compound  space group  functional  result
Ca6H6CdINO3  P-1  ML-r2SCAN+rVV10 shifted to the HSE06 gap  optical anisotropy Δn (589 nm) 0.05
AgAsO3  C2/c  ML-r2SCAN+U  vibrational free energy at 50 K 63 meV/atom
YPt3(110) deposited on Mg2Ge(110)  -  ML-r2SCAN+rVV10  interface dipole potential 0.8 eV
BaNiSi2  R-3m  ML-DFT (r2SCAN)  Im ε_inter at ħω = 1.5 eV 11
Cu2CdHfSe4  P-42m  ML-DFT (r2SCAN)  net spin moment 0.00 μB per atom
Cd2TeSe  I-42d  ML-r2SCAN+rVV10 and r2SCAN  C44 21 GPa
Th2Mg4In7Si5  P4/mmm  ML-DFT (r2SCAN)  C33 94 GPa
ErLiTe2  P-421m  ML-r2SCAN+rVV10  vibrational free energy at 200 K -10 meV/atom